Machine-learning estimates, not calculations

crystal & functional & remark & work of separation [J m⁻²] \\
\hline
film of tetragonal Si3Ge(110) [diamond structure (100)] on tetragonal InGaP2(112) [zincblende (110)] & ML-estimated r2SCAN+rVV10 & - & 1.5 \\
film of Heusler Co2FeGa(100) on ZrSi2-type HfGe2(010) & ML-estimated r2SCAN+rVV10 & - & 3.8 \\
Fm-3m PbF2(110) on Fm-3m SrCl2(110) & ML-estimated r2SCAN+rVV10 & - & 0.5 \\
I4/mmm TaNi2(110) on Im-3m Mo(111) & ML-estimated r2SCAN+rVV10 & - & 5 \\
I-4 ZnGa2S4(100) on I41/amd Mg2NF(101) & ML-estimated r2SCAN+rVV10 & - & 0.4 \\
film of hexagonal BaAg5(10-10) on orthorhombic RuGa2(010) & ML-estimated r2SCAN+rVV10 & this method failed a lab check: work of separation & 2.1 \\
film of B2 VTc(110) on fcc Ac(111) & ML-estimated r2SCAN+rVV10 & - & 3 \\
Fm-3m Ni(110) on P4/mcc TaTe4(100) & ML-estimated r2SCAN+rVV10 & - & 2.1 \\
film of sulvanite-type Cu3VSe4(100) on cubic AgBr(100) & ML-estimated r2SCAN+rVV10 & - & 0.8 \\
film of trigonal TiTe2(0001) on orthorhombic Ca2Si(100) & ML-estimated r2SCAN+rVV10 & this method failed a lab check: work of separation & 0.9 \\
Cmce Ga(001) on C2/m MnPS3(001) & ML-estimated r2SCAN+rVV10 & this method failed a lab check: work of separation & 0.4 \\
film of tetragonal KrF2(101) on triclinic HfZrO4(001) [baddeleyite (001)] & ML-estimated r2SCAN+rVV10 & - & 1.1 \\